Surrogate-model predictions

| Formula | Theory | Remark | Result |
|---|---|---|---|
| Mg2Si (111) with a V3S (110) overlayer | estimated r2SCAN+rVV10 | this method failed a lab check: work of separation | work of separation per unit area 1.49 J m⁻² |
| P63/mmc ZrNi3(10-11) on Pbcn Mo2C(010) | estimated r2SCAN+rVV10 | - | work of separation per unit area 4.85 J m⁻² |
| Ba2NF (10-14) with an AgAlS2 (101) overlayer | estimated r2SCAN+rVV10 | - | work of separation per unit area 1.05 J m⁻² |
| HfMo2 (111) with a Nb2GaC (0001) overlayer | estimated r2SCAN+rVV10 | - | work of separation per unit area 6.01 J m⁻² |
| P3121 BeF2(10-10) on Fmmm Cs2P3(001) | estimated r2SCAN+rVV10 | - | work of separation per unit area 0.58 J m⁻² |
| rock salt-type NaCl (001) covered by Sc (0001) | estimated r2SCAN+rVV10 | this method failed a lab check: a work of adhesion's change between two substrates | interface separation energy 0.52 J m⁻² |
| trigonal GeO2 (10-10) with a SrPd2 (111) overlayer | estimated r2SCAN+rVV10 | this method failed a lab check: work of separation | work of separation per unit area 2.73 J m⁻² |
| MgTe2 (100) with a HfN (100) overlayer | estimated r2SCAN+rVV10 | this method failed a lab check: work of separation | work of separation per unit area 1.26 J m⁻² |